At the ML-r2SCAN+rVV10 level, the (001) surface plane of AlOCl (space group Pmmn) (from the bulk band edges) shows an ionization potential of 8.24 eV.
At the ML-r2SCAN+rVV10 level, the (10-1) surface of Mg2Al6Si3Se5 (space group P-1) (from the bulk band edges) shows an ionization potential of 4.92 eV.
At the ML-HSE level, the (012) surface plane of La₅Si₄H₆Se₆N₆Cl₇ (space group P1) (from the bulk band edges) shows an ionization potential of 6.18 eV.
According to ML-HSE, the (100) surface plane of YAl₂Ga₂N₅ (space group Pca2₁) (from the bulk band edges) has an ionization potential of 5.23 eV.